Crystal, Symmetry, Theory, Electron-phonon resistivity at 300 K [uOhm cm]
Mg3Rh2Sr, "P6/mmm, no. 191", ML-r2SCAN, 19.1
Mg2Y, "Fd-3m, no. 227", ML-r2SCAN, 27.0
Ag2Cu5La, "I4/mmm, no. 139", ML-r2SCAN, 19.5
GeN2Sr3, "P6mm, no. 183", ML-r2SCAN, 63